These calculated values have been blurred a little, so none is exact.

According to approximate r2SCAN meta-GGA, the segregation energy (from the interior of GaAs) for Ga- or In-site B at the In0.5Ga0.5P-on-GaAs(001) interface (1.56 × 10¹⁴ atoms per square centimeter) equals -0.1 eV.
Within approximate HSE06 hybrid DFT, the binding energy (positive if they attract) (between neutral defects) for the (Ge_Si + F_O) complex in alpha-quartz SiO2 (P3221, No. 154) (remark: the host may rearrange around F_O(0)) comes to about 1.63 eV.
Note on Al on La's site next to Sr on La's site in hexagonal La2O3 (P-3m1): binding energy (positive if they attract) (between neutral defects) with approximate HSE06 hybrid DFT is 0.48 eV.
Turning to P4/mmm TiAlN2(001) [rock salt (100)] on R-3m Bi2Te3(0001) (remark: this method failed a lab check: work of separation), the approximate r2SCAN+rVV10 work of separation amounts to 1.1 J/m².
For Be in place of Ga at the interface of InAs on GaSb(001) (1.33×10¹⁴ per cm²), the energy relative to the main interface site (in place of Ga, in the interior of GaSb) expected from approximate r2SCAN meta-GGA is about 0.0 eV.
The value we adopt for the approximate r2SCAN (VASP, on a learned potential's structure, coarse mesh) segregation energy per defect of a 2-fold supercell of the molybdenum Σ3(112) grain boundary containing an open-site vacancy is about -0.7 eV.
In approximate r2SCAN+rVV10 with HSE06 band edges, the conduction offset (film less substrate) associated with monoclinic alumina (100) grown on chalcopyrite copper aluminum ditelluride (103) is 0.82 eV.
Property: segregation energy (from the interior of Si); system: Sb in place of Ge or Si at the interface of Si0.75Ge0.25 on Si(001) (1.69×10¹⁴ per cm²) (remark: the alloy is an ordered stand-in); approximate r2SCAN meta-GGA value: about 0.0 eV.
Property: top of the highest hop in which the guest moves; system: In migration by the vacancy mechanism in Al (Fm-3m, fcc, on Al's site, paired with a vacancy of Al); approximate r2SCAN meta-GGA value: 0.54 eV.
Evaluating the segregation energy at the deepest site for Ti solute in Pt at 500 K with approximate r2SCAN meta-GGA gives -0.03 eV.
Result for interstitial Cl diffusion in orthorhombic Si2N2O (1+ charge state), approximate r2SCAN meta-GGA level, migration barrier (along [0 0 1]): 1.2 eV.
Evaluating the partition energy (inside Ge less inside Si) for B replacing Ge or Si at the interface between Ge and the Si(001) substrate (1.69 × 10¹⁴ atoms per square centimeter) with approximate r2SCAN meta-GGA gives -0.38 eV.
Going by approximate HSE06 hybrid DFT, the transition level above valence band (-5/-6) for the (Ta_Hf + Sr_Hf) complex in monoclinic HfZrO4 (Pc, No. 7, alloy in an ordered configuration) (remark: some electrons of Sr_Hf–Ta_Hf(-5) may be the host's own; Sr_Hf–Ta_Hf(-5) may not be converged; Sr_Hf–Ta_Hf(-6) can rearrange into a lower defect; some electrons of Sr_Hf–Ta_Hf(-6) may be the host's own; Sr_Hf–Ta_Hf(-6) may not be converged) should be 5.46 eV.
Question: For the hexagonal tantalum disilicide (0001)/trigonal BaMg2Sb2 (0001) interface (remark: this method failed a lab check: work of separation), what is the work of separation in approximate r2SCAN+rVV10? Answer: about 1.85 J/m².
For a vacancy of O next to interstitial H in HfO2 (Pca21), the binding energy (positive if they attract) (Fermi level at the conduction band's bottom) expected from approximate HSE06 hybrid DFT is 0.54 eV.
Modelling Pd on Si's site next to interstitial H in diamond cubic Si (Fd-3m) with approximate HSE06 hybrid DFT, one finds that the binding energy (positive if they attract) (between neutral defects) is about 1.84 eV.
